# Estimates from a network trained on simulations (not first-principles results)

## Cs₃BP₂ (C2/c, No. 15)
ML-DFT-HSE06 results
electronic dielectric constant: 4.15